These calculated values have been blurred a little, so none is exact

crystal & symmetry & system & theory & remark & result \\
\hline
HfO2 & Pca21 & complex of Al at a Hf site and Ta in place of one Hf atom & approximate HSE06 & some electrons of Al_Hf–Ta_Hf(-6) may be the host's own; Al_Hf–Ta_Hf(-6) may not be converged; some electrons of Ta_Hf(-5) may be the host's own; Ta_Hf(-5) may not be converged & defect-pair binding energy for Al_Hf(-1) + Ta_Hf(-5) → Al_Hf–Ta_Hf(-6) -0.43 eV \\
α-Al2O3 & - & nearest-neighbor pair of a missing Al atom and N at an O site & approximate HSE06 & N_O–v_Al(+2) can rearrange into a lower defect; N_O–v_Al can rearrange into a lower defect & +4/+2 thermodynamic level (from VBM) 1.05 eV \\